# Approximate values from a learned model (not first-principles results)

formula & space group & case & functional & remark & result \\
\hline
Fm-3m SrO(100) on I-42d SiO2(100) & - & - & ML-r²SCAN+rVV10 with HSE06 band edges & - & valence offset (film less substrate) 2.46 eV \\
Ba$_{3}$Al$_{2}$F$_{12}$ & Pnnm, #58 & substitutional manganese on the aluminum site & ML-HSE06 & further charges may be stable & transition level above valence band (0/-1) 4.25 eV \\
RbNaAgP & P2$_{1}$/m, #11 & - & ML-HSE06 & - & estimated band gap 1.52 eV \\
monolayer SnS$_{2}$ supported on VSe$_{2}$ & - & - & ML-r²SCAN+rVV10 & - & unrelaxed work of separation 0.24 J/m² \\
GeTe$_{2}$ & I$\bar{4}$2d, #122 & temperature: 300 & ML-r2SCAN & - & mean lattice thermal conductivity with one isotope of each element at 300 K by the Boltzmann equation in r2SCAN 1.27 W/(m K) \\
Te2Se & P63mc & N on Se's site & ML-HSE06 & further charges may be stable & transition level above valence band (+1/0) 0.17 eV \\
Cs$_{4}$Mo$_{3}$V$_{5}$O$_{16}$ (001) & P1, #1 & - & ML-r2SCAN & - & surface energy 0.21 J/m2 \\
amorphous Al68Si32 oxynitride with 5% N & - & - & ML-r2SCAN & a learned potential made the glass & static dielectric constant 7.15 \\
TlCr(TeO4)2 & P-3 & - & ML-r²SCAN+U & - & shear modulus 28.0 GPa \\
Li$_{2}$Se (001) & Pnma, #62 & - & ML-r2SCAN & - & ionization potential 4.73 eV \\
B$_{2}$O$_{3}$(01$\bar{1}$1)/Mo(110) interface & - & - & ML-r²SCAN+rVV10 with HSE06 band edges & - & electron barrier 3.25 eV \\
Hf$_{3}$S$_{3}$C$_{5}$ & P6$_{3}$/mmc, #194 & neutral hafnium monovacancy, under hafnium-rich conditions & ML-r2SCAN & - & formation energy 6.00 eV \\
amorphous Si–Hf–Ti–O (22.3 at.% Si, 8.3 at.% Hf, 2.7 at.% Ti and 66.7 at.% O) & - & - & ML-r²SCAN with HSE06's shift & a learned potential made the glass; this method failed a lab check & estimated Tauc gap 4.79 eV \\
amorphous SnGeAs (atomic ratio Sn:Ge:As = 35:32:33) & - & - & ML-r²SCAN with HSE06's shift & a learned potential made the glass; this method failed a lab check & estimated Tauc gap 0.27 eV \\
SiP$_{2}$O$_{7}$ & P6$_{3}$/m, #176 & substitutional aluminum on the silicon site & ML-HSE06 & further charges may be stable & transition level above valence band (0/-1) 0.87 eV \\
RuPtIn (30$\bar{3}$2) & P$\bar{6}$2m, #189 & - & ML-r2SCAN & - & surface energy 1.37 J/m2 \\
Sr(FN3)2·H2N & C2/c & - & ML-r2SCAN & - & hole mass 10.8 m_e \\
LiVCoGa & F-43m & (110) surface, from the bulk band edges & ML-r2SCAN & - & ionization potential 3.94 eV \\
V$_{4}$ScN$_{5}$ & Immm, #71 & neutral nitrogen monovacancy, under nitrogen-rich conditions & ML-PBEsol & - & formation energy 1.73 eV \\
Ra$_{2}$SrO$_{2}$F$_{10}$ & P1, #1 & - & ML-r2SCAN & - & shear modulus 13.9 GPa \\
Ti$_{3}$Mn$_{6}$Ga$_{9}$B$_{4}$W & Cmmm, #65 & - & ML-PBEsol + SOC & - & resistivity at 300 K 80 μΩ cm \\
Ca$_{2}$InTeO$_{6}$ & P2$_{1}$/c, #14 & - & ML-r2SCAN & - & bulk modulus 142 GPa \\
C11H11FP2O & P21 & - & ML-r²SCAN+rVV10 & - & electron effective mass 5.1 m_e \\
CaZnCoN$_{2}$ (11$\bar{2}$0) & P3m1, #156 & - & ML-r2SCAN & - & ionization potential 3.44 eV \\